melt-quenched amorphous (Ta2O5)0.68(Nb2O5)0.25(K2O)0.07 / ML-r2SCAN (remark: a learned potential made the glass) / static dielectric constant 20
melt-quenched amorphous MgO–B2O3 (94.2 mol% MgO, 5.8 mol% B2O3) / ML-r2SCAN (remark: a learned potential made the glass) / static dielectric constant 9
amorphous Ta88Al12 oxynitride with 56% N / ML-r2SCAN (remark: a learned potential made the glass) / static dielectric constant 24
amorphous Sn41Zr23W20Hf16 oxide / ML-r2SCAN (remark: a learned potential made the glass) / static dielectric constant 16
melt-quenched amorphous (SiO2)0.48(ZrO2)0.36(BaO)0.16 / ML-r2SCAN (remark: a learned potential made the glass) / static dielectric constant 11
melt-quenched amorphous (Nb2O5)0.314(TiO2)0.54(Ta2O5)0.146 / ML-r2SCAN (remark: a learned potential made the glass) / static dielectric constant 25
melt-quenched amorphous (SiO2)0.725(Ta2O5)0.099(ZrO2)0.176 / ML-r2SCAN (remark: a learned potential made the glass) / static dielectric constant 6.8
amorphous Fe54Ba28Al18 oxynitride with 14% N / ML-r2SCAN (remark: a learned potential made the glass) / static dielectric constant 13
melt-quenched amorphous Zr0.61Al0.39O1.34N0.31 / ML-r2SCAN (remark: a learned potential made the glass) / static dielectric constant 20
melt-quenched amorphous (HfO2)0.782(Lu2O3)0.149(TiO2)0.069 / ML-r2SCAN (remark: a learned potential made the glass) / static dielectric constant 18
amorphous Si23Ge19Se49S9 / ML-r2SCAN (remark: a learned potential made the glass) / static dielectric constant 9
amorphous Al55Zr22Te14Si9 oxide / ML-r2SCAN (remark: a learned potential made the glass) / static dielectric constant 12
melt-quenched amorphous Si95N5 (density 2.424 g/cm³) / ML-r2SCAN (remark: a learned potential made the glass) / static dielectric constant 17
melt-quenched amorphous (B2O3)0.353(Al2O3)0.328(ZrO2)0.319 / ML-r2SCAN (remark: a learned potential made the glass) / static dielectric constant 9
amorphous Hf62Zr25Te13 oxide / ML-r2SCAN (remark: a learned potential made the glass) / static dielectric constant 20
amorphous Zn49B28Mo23 oxide / ML-r2SCAN (remark: a learned potential made the glass) / static dielectric constant 11